formula  space group  system  method  remark  result
FrRb2Ga9  I-4m2  vacant gallium site, under the most favorable growth conditions for the defect  ML-r2SCAN with HSE06 band edges  further charges may be stable  formation energy with Fermi level in mid gap 1.00 eV
ScGaTe2Se  P2_1/c  chlorine replacing selenium, under the most favorable growth conditions for the defect  ML-r2SCAN+rVV10 with HSE06 band edges  further charges may be stable  formation energy with Fermi level in mid gap 0.80 eV
BaAs2  Pc  silicon replacing arsenic, under the most favorable growth conditions for the defect  ML-r2SCAN+rVV10 with HSE06 band edges  further charges may be stable  formation energy with Fermi level in mid gap 1.38 eV
LiBeGaTe3  Cc  vacant lithium site  an ML model of the study of a defect (r2SCAN+rVV10, against HSE06's band edges)  further charges may be stable  defect's formation energy in mid-gap, under the growth that favours it 0.04 eV
ordered Mn2BeTe2.625Se0.375  Aem2  zirconium replacing beryllium, under the most favorable growth conditions for the defect  ML-r2SCAN+rVV10 with HSE06 band edges  further charges may be stable  formation energy with Fermi level in mid gap 2.10 eV
PdP2 (palladium diphosphide)  C2/c  germanium replacing phosphorus, under the most favorable growth conditions for the defect  ML-r2SCAN with HSE06 band edges  further charges may be stable  formation energy with Fermi level in mid gap 0.71 eV
ScNiBi  F-43m  zirconium replacing bismuth, under the most favorable growth conditions for the defect  ML-r2SCAN with HSE06 band edges  further charges may be stable  formation energy with Fermi level in mid gap 1.57 eV
In2Ga3Cu3Te6S3  P-1  vacant tellurium site, under the most favorable growth conditions for the defect  ML-r2SCAN+rVV10 with HSE06 band edges  further charges may be stable  formation energy with Fermi level in mid gap 1.60 eV